# A fitted model's guesses for possibly hypothetical materials (not calculations)

gallium metaphosphate (GaP3O9) in #14, (10-1) surface plane, from the bulk band edges
functional: ML-r2SCAN+U
ionisation energy: 8.8 eV

CsRbK2OI2 in I4mm
functional: ML-r2SCAN+rVV10
m_h*: 2.0 m₀

InP(001) covered by ScGa
functional: ML-r2SCAN with HSE06 band edges
remark: this method failed a lab check
n-type Schottky barrier: 0.2 eV

NaCuTe2 in #1
functional: ML-r2SCAN+rVV10
modulus of rigidity (G): 11 GPa

LiAlSi2As4 in #7
functional: ML-r2SCAN+rVV10
Tr(κ_L)/3 of the isotopically pure material at 300 K (BTE, r2SCAN functional): 22 W/(m·K)

TiCu5 in #65
functional: ML-DFT (r2SCAN)
formation energy from the elements: 0.0 eV per atom

crystalline Mo3ScN4 on an a-HfO2 substrate, with 4.5 O/nm² at the interface
functional: ML-DFT (r2SCAN)
remark: a learned potential made the glass
work of adhesion W_ad for rigid separation: 4.1 J m-2

non-crystalline Se-Ge-Si-Ga (11 at.% Ge, 8 at.% Si and 4 at.% Ga, balance Se)
functional: ML-r2SCAN+D3
remark: a learned potential made the glass
per-atom formation energy: -0.2 eV per atom

C9H6F3NOS in #4
functional: ML-hybrid DFT (HSE06)
predicted band-gap energy: 4.4 eV

tetragonal strontium magnesium molybdenum oxide, Y_Sr defect, in the growth that favours it most
functional: ML-r2SCAN with HSE06 band edges
remark: further charges may be stable
E_form (E_F at midgap): -0.6 eV

BaSi on CdS(10-10)
functional: ML-r2SCAN with HSE06 band edges
remark: this method failed a lab check
n-type Schottky barrier: -0.2 eV

Y2O3(110) (bixbyite type)/Sn(100) interface
functional: ML-r2SCAN+rVV10 with HSE06 band edges
n-type Schottky barrier: 2.1 eV

NiPd12V3 in #160
functional: ML-DFT (r2SCAN)
predicted band-gap energy: 0.0 eV

VS2/1L-PbI2 junction
functional: ML-r2SCAN+rVV10
work of adhesion W_adh for rigid separation: 0.2 J m-2

C10H18N4O3 in #63
functional: ML-hybrid DFT (HSE06)
predicted band-gap energy: 4.7 eV

Bi in Ru at 550 K
functional: ML-DFT (r2SCAN)
grain boundary segregation free energy: -1.1 eV

MgIn2V in #225, (110) surface plane
functional: an ML model of the study of adsorption in HSE06 (starting from r2SCAN+rVV10's structures)
CO adsorption energy (HSE06): -1.3 eV

YMgCuAu in #216, paired Au-on-Cu and Cu-on-Au antisites, charge: 0
functional: ML-DFT (r2SCAN)
close anti-site pair energy: 0.0 eV

CuAl2(211) [I4/mcm] on top of RbNdS2(10-14) [R-3m]
functional: ML-r2SCAN+rVV10 with HSE06 band edges
remark: this method failed a lab check; 4f levels left out
n-type Schottky barrier: 0.6 eV

In0.125Ga0.875As0.125Sb0.875/GaSb interface grown on In0.125Al0.875Sb(001)
functional: ML-HSE06 with spin–orbit coupling
remark: this method failed a lab check
ΔE_c (GaSb relative to In0.125Ga0.875As0.125Sb0.875): 0.2 eV

C28H28N2Ni2O14 in P-1
functional: ML-r2SCAN+rVV10
CBM effective mass: 7 m₀

Sc3Pt4 in #148, (11-20) surface plane
functional: ML-DFT (r2SCAN)
work function: 4.0 eV

BaCdTe2 in #62, (102) surface plane
functional: ML-r2SCAN+rVV10
ionisation energy: 4.7 eV

C7H14ClNO6 in #2
functional: ML-DFT (r2SCAN)
electronic dielectric constant: 2.5

Pm-3m FeNi3(100) on P21/c HfO2(10-1)
functional: ML-r2SCAN+rVV10 with HSE06 band edges
remark: this method failed a lab check
n-type Schottky barrier: 2.0 eV

BaSr6CaSe8 in Cmmm
functional: ML-r2SCAN+rVV10
bulk modulus K: 46 GPa

NiSb on AlP(110)
functional: ML-DFT (r2SCAN)
specific interfacial energy: 1.1 J m-2

sodium phosphanide (NaPH2) in #15
functional: ML-r2SCAN+rVV10
m_h*: 1.1 m₀

Ba12TiAs6SeO7 in #4
functional: ML-r2SCAN+rVV10
Tr(κ_L)/3 of the isotopically pure material at 300 K (BTE, r2SCAN functional): 0.9 W/(m·K)

RbHf11Bi3 in #164
functional: ML-r2SCAN+rVV10
predicted band-gap energy: 0.0 eV

Mg2CdO3 in #164
functional: ML-HSE06 with spin-orbit coupling where it matters, over all directions
CBM effective mass: 0.3 m₀

amorphous Ge14Si25Te61
functional: ML-r2SCAN+rVV10
remark: a learned potential made the glass
modulus of elasticity in tension: 20 GPa